Surrogate-model predictions

{"compound": "Fm-3m Al(100) on I-42d AgGaS2(103)", "method": "ML-r²SCAN+rVV10", "remark": "this method failed a lab check: work of separation", "work per unit area to separate the interface into two free surfaces [J/m²]": 1.3}
{"compound": "cubic MgPd(100)/rhombohedral Ti8C5(01-12) junction", "method": "ML-r²SCAN+rVV10", "work per unit area to separate the interface into two free surfaces [J/m²]": 3.8}
{"compound": "tetragonal WSi2(001)/hexagonal MoP(0001) junction", "method": "ML-r²SCAN+rVV10", "work per unit area to separate the interface into two free surfaces [J/m²]": 5.1}
{"compound": "cubic LaTe(100)/rhombohedral NaTmS2(10-14) junction", "method": "ML-r²SCAN+rVV10", "remark": "this method failed a lab check: work of separation", "work per unit area to separate the interface into two free surfaces [J/m²]": 0.9}
{"compound": "cubic TiN(100)/cubic Nb(100) junction", "method": "ML-r²SCAN+rVV10", "work per unit area to separate the interface into two free surfaces [J/m²]": 2.8}
{"compound": "orthorhombic LaRh(001)/orthorhombic MoO3(100) junction", "method": "ML-r²SCAN+rVV10", "remark": "this method failed a lab check: work of separation", "work per unit area to separate the interface into two free surfaces [J/m²]": 2.8}
{"compound": "cubic YbPd(110)/hexagonal Ba4Ta2O9(10-10) junction", "method": "ML-r²SCAN+rVV10", "remark": "this method failed a lab check: work of separation", "work per unit area to separate the interface into two free surfaces [J/m²]": 0.9}
{"compound": "Fd-3m LuIr2(100) on Pna21 ZnGeN2(010)", "method": "ML-r²SCAN+rVV10", "remark": "this method failed a lab check: work of separation", "work per unit area to separate the interface into two free surfaces [J/m²]": 3.1}